ML estimates for materials that may not exist (not first-principles results):

According to ML-r2SCAN+rVV10, a-AsSbS (atomic ratio As:Sb:S = 23:13:64) (remark: a learned potential made the glass) has a Young's modulus of 15.8 GPa.
At the ML-r2SCAN+rVV10 with HSE06 band edges level, Pa-3 RuSe2(100) on P213 FeSi(110) shows a valence offset (film less substrate) of -0.68 eV.
At the ML-r2SCAN+rVV10 with HSE06 band edges level, Vac_O in C₄H₆AgO₃ in I4̄2d (remark: further charges may be stable) shows a transition level above valence band (0/-1) of 3.64 eV.
According to ML-r²SCAN, LuTa deposited on a-HfO₂, with 4.5 O/nm² at the interface (remark: a learned potential made the glass; this method failed a lab check) has an effective work function of 3.39 eV.
According to ML-r2SCAN with HSE06 band edges, Hᵢ in ErMoO₄Cl in C2/m (in the growth environment that most promotes this defect) (remark: further charges may be stable) has a formation energy with Fermi level in mid gap of 0.63 eV.
At the ML-r2SCAN+rVV10 with HSE06 band edges level, Mg(0001) (P6₃/mmc) on InNbO₄(110) (P2/c) (remark: this method failed a lab check) shows an electron barrier of 0.55 eV.
At the ML-r2SCAN+rVV10 with HSE06 band edges level, Br on Se's site in ScSiSe3 in R-3 (in the growth that favours it most) (remark: further charges may be stable) shows a formation energy with Fermi level in mid gap of 0.56 eV.
At the ML-HSE level, Na₈Zr₄Si₆Ge₆O₃₅Te in P1 shows an estimated band gap of 3.93 eV.
At the ML-r2SCAN+rVV10 with HSE06 band edges level, monolayer HfS2 on ZrSiSe (remark: this method failed a lab check) shows an electron barrier of 0.29 eV.
According to ML-HSE06+SOC, the junction between AlAs and InₓGa₁₋ₓAs (x = 0.625), strained to GaSb (001) (remark: this method failed a lab check) has a hole barrier from the first layer into the second of -0.31 eV.
At the ML model of a dielectric-dependent hybrid+SOC level, the junction between LaₓBi₁₋ₓInO₃ (x = 0.5) and PbHfO₃, strained to KNbO₃ (001) (remark: this method failed a lab check) shows a hole barrier from the first layer into the second of 0.06 eV.
At the ML-r2SCAN+rVV10 level, a Pt(111)/B-terminated MgB₂(0001) stack (remark: this method failed a lab check) shows a work of separation of 4.61 J/m².